Estimated by a model fitted to DFT

monoclinic HfO2, 1NN complex of the La_Hf substitutional defect with Mo substituting for Hf by surrogate HSE06 => pair binding energy (La_Hf(-1) + Mo_Hf(+1) → La_Hf–Mo_Hf(0)) 0.4 eV
4H-SiC (P63mc), complex of the N interstitial and one Cl atom in place of a host C atom at nearest-neighbour separation by ML-estimated HSE06 => stabilization energy of the pair in Cl_C(+1) + N_i(-1) → Cl_C–N_i(0) 1.77 eV